Estimates, from a fitted model

ML-estimated hardness [HV]:
SrYAuTe₃ is 162
Y₉Zn₇In₁₉ is 233
PrFe₇.₀₁Ga₄.₉₉ (space group Immm) is 717
Hf₀.₂Nb₀.₈B₂ is 2456
Nb₂₁Zn₂₅ is 694
V₃O is 890
Tl4InS2.76Te0.24 is 68
TmCrB4 (space group Pbam) is 2557
LaGa₃ is 264
CoB₂ is 1661
Y₂InSi₂Co₈C₂ is 919
HfP₄ is 811
Pt₀.₃₄Rh₀.₆₆ is 100
SrNdAgS3 (space group Pnma) is 233
Nd₄Ni₂O is 338
Ti0.02V0.98C is 3154
Li₁₈V₃Al₁₀ is 208
Mg4SiN4 is 1104
GeTe₀.₄O₁.₆ is 587
Pt₃Rh is 80
Gd₃CuGeS₇ is 481
GaCuSn is 342
HoP₂ is 784
Zr0.95W0.05C (space group Fm-3m) is 2619
TmRh₃O is 593
Ti2.15Ni2Sn0.85 is 1147
Tb₄SbAsS₉ is 293
Ti₂Co₀.₁Fe₀.₉C is 835
HoB₆ is 2349
GdRh3C0.2B0.8 is 700
Ta₀.₉₇Re₀.₀₃ is 200
LaTaS₄ is 266